# Neural-network predictions for possibly hypothetical materials (not first-principles results)

Within ML-r²SCAN, amorphous 71SiO2-27.1Al2O3-1.9Sc2O3 (mol%) (remark: a learned potential made the glass) is found to have a formation energy of -3.00 eV atom⁻¹.
a-Ga46Si12Se31Te11 was studied in ML-r²SCAN+D3 (remark: a learned potential made the glass), where its formation energy equals -0.38 eV atom⁻¹.
Within ML-r²SCAN, amorphous 40.9Al2O3-33La2O3-26.1SiO2 (mol%) (remark: a learned potential made the glass) is found to have a formation energy of -3.36 eV atom⁻¹.
Within ML-r²SCAN, amorphous 45.9La2O3-18Al2O3-19.7TiO2-16.4SiO2 (mol%) (remark: a learned potential made the glass) is found to have a formation energy of -3.45 eV atom⁻¹.
Within ML-r²SCAN, amorphous Sb64Mg36 oxynitride with 36% N (remark: a learned potential made the glass) is found to have a formation energy of -1.48 eV atom⁻¹.
a-Si0.56Ti0.33Y0.11O1.343N0.401 was studied in ML-r²SCAN (remark: a learned potential made the glass), where its formation energy equals -2.58 eV atom⁻¹.
amorphous 89.4SiO2-6.4Al2O3-4.3TiO2 (mol%) was studied in ML-r²SCAN (remark: a learned potential made the glass), where its formation energy equals -2.94 eV atom⁻¹.
Within ML-r²SCAN, amorphous As85Ta11Y4 oxide (remark: a learned potential made the glass) is found to have a formation energy of -2.01 eV atom⁻¹.
Within ML-r²SCAN+D3, a-Ge25Si17Se35Te23 (remark: a learned potential made the glass) is found to have a formation energy of -0.13 eV atom⁻¹.
Within ML-r²SCAN+D3, a-As54Sb16Te26Se4 (remark: a learned potential made the glass) is found to have a formation energy of 0.08 eV atom⁻¹.
Within ML-r²SCAN, amorphous Y64Sb30Ti6 oxynitride with 32% N (remark: a learned potential made the glass) is found to have a formation energy of -2.39 eV atom⁻¹.
Within ML-r²SCAN, amorphous 91.3SiO2-8.7Al2O3 (mol%) (remark: a learned potential made the glass) is found to have a formation energy of -2.93 eV atom⁻¹.